Learned estimates of DFT results for possibly hypothetical materials (not simulated directly).

formula & method & remark & estimated optical band gap Eg from the Tauc plot [eV] \\
\hline
amorphous Al23.1Sr10.7P6O60.2 & ML-r2SCAN with HSE06's shift & a learned potential made the glass; this method failed a lab check & 5.8 \\
amorphous Ca20.5Si15.6Y4.9O59 & ML-r2SCAN with HSE06's shift & a learned potential made the glass; this method failed a lab check & 6.0 \\